Surrogate-model predictions

film of SiGe(110) on AlAs(100); estimated r2SCAN+rVV10; W$_{sep}$ 2.1 J/m2
film of Nb$_2$GaC(0001) on Os(10$\bar{1}$0); estimated r2SCAN+rVV10; W$_{sep}$ 6.22 J/m2
Os(0001) on SrF2(111) (fluorite structure); estimated r2SCAN+rVV10 (remark: this method failed a lab check: a work of adhesion's change between two substrates); W$_{sep}$ 0.56 J/m2
film of MgF$_2$(110) on AgAlSe$_2$(110); estimated r2SCAN+rVV10; W$_{sep}$ 0.37 J/m2
film of Co$_2$MnSi(111) on BaPd(111); estimated r2SCAN+rVV10; W$_{sep}$ 2.31 J/m2
film of Ga(111) on CoGa(110); estimated r2SCAN+rVV10; W$_{sep}$ 2.26 J/m2
film of HfB$_2$(11$\bar{2}$0) on LaRu$_2$(100); estimated r2SCAN+rVV10; W$_{sep}$ 4.44 J/m2
film of NiSb(10$\bar{1}$0) on Ni$_3$Ge(100); estimated r2SCAN+rVV10; W$_{sep}$ 2.98 J/m2
film of ZrC(100) on KErTe$_2$(10$\bar{1}$4); estimated r2SCAN+rVV10 (remark: this method failed a lab check: work of separation); W$_{sep}$ 0.69 J/m2
film of Ta$_2$B(001) on InP(100); estimated r2SCAN+rVV10 (remark: this method failed a lab check: work of separation); W$_{sep}$ 3.65 J/m2
Fm-3m CoSi2(110) on P63/mmc Nb2AlC(0001); estimated r2SCAN+rVV10; W$_{sep}$ 4.86 J/m2
Fm-3m Co(100) on Pm-3m HoHg(100); estimated r2SCAN+rVV10; W$_{sep}$ 3.3 J/m2
film of Ta$_2$Ni(110) on Ni$_3$C(01$\bar{1}$2); estimated r2SCAN+rVV10; W$_{sep}$ 5.81 J/m2
film of CrB(010) on Rb$_2$Se(110); estimated r2SCAN+rVV10 (remark: this method failed a lab check: work of separation); W$_{sep}$ 0.85 J/m2
Mg(0001)/LaScO$_3$(001); estimated r2SCAN+rVV10 (remark: this method failed a lab check: a work of adhesion's change between two substrates); W$_{sep}$ 1.05 J/m2
film of δ-NbN(100) on Cu$_2$CdSiS$_4$(010); estimated r2SCAN+rVV10 (remark: this method failed a lab check: work of separation); W$_{sep}$ 0.87 J/m2
film of AuSn$_4$(001) on TiO$_2$(101) (P4$_2$/mnm); estimated r2SCAN+rVV10 (remark: this method failed a lab check: work of separation); W$_{sep}$ 0.58 J/m2
Ibam Ba2ZnAs2(110) on Immm LiC(101); estimated r2SCAN+rVV10; W$_{sep}$ 0.66 J/m2
film of PtAs$_2$(100) on cubic GeTe(100); estimated r2SCAN+rVV10; W$_{sep}$ 1.43 J/m2
film of Si(110) on SrMnO$_3$(110); estimated r2SCAN+rVV10; W$_{sep}$ 2.54 J/m2
film of Hf$_3$Te$_2$(001) on Nb$_3$Al$_2$C(100); estimated r2SCAN+rVV10; W$_{sep}$ 1.27 J/m2
film of ScB$_2$(10$\bar{1}$1) on ScGe(111); estimated r2SCAN+rVV10; W$_{sep}$ 2.64 J/m2
film of TiAl$_3$(101) on PbI$_2$(0001); estimated r2SCAN+rVV10 (remark: this method failed a lab check: work of separation); W$_{sep}$ 0.63 J/m2
Os(0001)/IrO$_2$(100); estimated r2SCAN+rVV10 (remark: this method has passed no lab check, and failed one on pairs that react); W$_{sep}$ 3.24 J/m2
P-3m1 Co2AlSi2(11-20) on I-43d Cu15Si4(110); estimated r2SCAN+rVV10; W$_{sep}$ 3.13 J/m2
Sr(001)/tetragonal zirconia-type ZrO$_2$(101); estimated r2SCAN+rVV10 (remark: this method failed a lab check: a work of adhesion's change between two substrates); W$_{sep}$ 0.84 J/m2
film of Cu(111) on SrMg(111); estimated r2SCAN+rVV10; W$_{sep}$ 2.09 J/m2
film of Ta(100) on Ca$_4$P$_2$O(001); estimated r2SCAN+rVV10 (remark: this method failed a lab check: work of separation); W$_{sep}$ 1.32 J/m2
I4/mcm TiSb2(110) on I4/mcm CuAl2(211); estimated r2SCAN+rVV10; W$_{sep}$ 1.91 J/m2
film of tetragonal YSi$_2$(001) on V$_6$Si$_5$(010); estimated r2SCAN+rVV10; W$_{sep}$ 3.2 J/m2
Pm-3m HoTl(111) on Im-3m Nb(110); estimated r2SCAN+rVV10; W$_{sep}$ 2.75 J/m2
film of Pd$_4$S(100) on TiO$_2$(101) (I4$_1$/amd); estimated r2SCAN+rVV10 (remark: this method failed a lab check: work of separation); W$_{sep}$ 1.07 J/m2